Machine-learning estimates

1. Bi2Se3O10(110) with a PtCoO2(0001) overlayer: ML-r2SCAN+rVV10 with HSE06 band edges (remark: this method failed a lab check) ΦBn 1.95 eV